These calculated values have been blurred a little, so none is exact.

Note on Tl replacing Ge or Si at the interface between Si₀.₅Ge₀.₅ and the Si(110) substrate (areal density 1.19 × 10¹⁴ cm⁻²) (remark: the alloy is an ordered stand-in): energy for Ge-site substitution in the Si₀.₅Ge₀.₅ interior with respect to the main interfacial site with approximate r²SCAN is 0.1 eV.
Our approximate r²SCAN estimate of the GB segregation free energy for Mo alloyed with Tl (T = 400 K) is -1.6 eV.
Note that the approximate r²SCAN ΔE_seg (Si₀.₅Ge₀.₅ bulk → interface) for Zn replacing Ge or Si at the interface between Si₀.₅Ge₀.₅ and the Si(110) substrate (areal density 0.6 × 10¹⁴ cm⁻²) (remark: the alloy is an ordered stand-in) is 0.02 eV.
Next is the Li_Ga-Mg_Ga associate in wurtzite GaN (P6₃mc, No. 186), where approximate r²SCAN puts the association energy for (Li_Ga–Mg_Ga)⁻³ from Li_Ga⁻² + Mg_Ga⁻¹ (> 0 is attractive) at -0.92 eV.
If you need the max. ETS over solute jumps for vacancy-assisted diffusion of substitutional Ag on Ti sites in rock-salt TiN, approximate r²SCAN gives 0.8 eV.
For a system consisting of the Be_Ga-Li_Ga associate in beta-Ga₂O₃, the approximate HSE06 association energy for neutral defects (> 0 is attractive) is about 0.16 eV.
The φBp for a film of MoNi₄ on AlGaN₂(0001) (remark: this method failed its lab check), according to approximate r2SCAN with HSE06 band edges, is about 2.07 eV.
For vacancy-assisted diffusion of substitutional Ta on Zr sites in rock-salt ZrN, we find the approximate r²SCAN max. ETS over solute jumps to be about 4.67 eV.
Applied to C on Ge's site next to a vacancy of Ge in diamond-cubic Ge (Fd-3m), approximate r²SCAN gives the (−1/0) thermodynamic transition level above the valence band edge as -0.08 eV.
As for diffusion of interstitial Sb in diamond-cubic C (net charge 0, unpaired electrons: 1), the migration barrier for 3D percolation with approximate HSE06 comes out at about 5.63 eV.
